Neither calculated nor measured, every value below is a machine-learned model's estimate of what the named method would find. Some random noise has been added.

With exchange and correlation described by estimated HSE06, the pair binding energy for neutral pair from neutral constituents (isolated defects minus complex) for substitutional scandium on the germanium site neighboring substitutional indium on the germanium site (Sc_Ge–In_Ge) in zinc blende SiGe (modeled as an ordered alloy) is 0.1 eV.
In the estimated HSE06 description of a Cu interstitial paired with a Mo interstitial in Ge (germanium), the Eb (isolated defects minus complex) for neutral defects is about 0.9 eV.
Property: attachment energy (one extra neutral interstitial joining a neutral cluster, positive if bound); system: Mo at an interstitial site trapped by a single Be4V defect in silicon; estimated HSE06 value: about 2.4 eV.
With estimated HSE06, the interstitial trapping energy for diamond cubic Si (Fd-3m) containing an interstitial Pd atom attached to the dopant-decorated vacancy Ga2V (remark: all defects neutral) is 3.2 eV.
For a system consisting of diamond cubic Si containing a single F interstitial attached to a vacancy whose nearest neighbours include one N, the estimated HSE06 interstitial detachment energy (cost of moving the added interstitial far from the cluster, all species neutral) is 3.20 eV.
System: the defect in diamond-cubic Ge (Fd-3m) made by adding one O atom in an interstitial position to the vacancy-centred Bi2V cluster; functional: estimated HSE06; incremental binding energy (separate cluster and interstitial minus the combined complex, all neutral): 1.47 eV.
Going by estimated HSE06, the E_bind (neutral pair from neutral constituents, positive if bound) for Ge-site N next to Ge-site O (NGe–OGe) in zinc-blende SiGe (atomically ordered alloy) should be about 0.71 eV.
Going by estimated HSE06, the trapping energy (energy released when the neutral cluster binds one more neutral interstitial) for the Au interstitial added to the vacancy-centred S3V cluster in Si should be about 3.13 eV.
